Properties predicted by machine learning for known or invented materials:

- amorphous Se-As-Sc (40 at.% As and 19 at.% Sc, balance Se): ML-r2SCAN with HSE06's shift (remark: a learned potential made the glass; this method failed a lab check) predicted Tauc-plot optical bandgap 1.54 eV